Values estimated by a neural network for possibly hypothetical materials (not first-principles results):

ML-r2SCAN+rVV10 run on C14H34Tm12O12S4 (space group P-1) finished: average electron effective mass = 3.3 mₑ
ML-r2SCAN+rVV10 run on sodium lanthanum disulfide (NaLaS₂) (space group I4₁/amd) finished: estimated Eg = 2.69 eV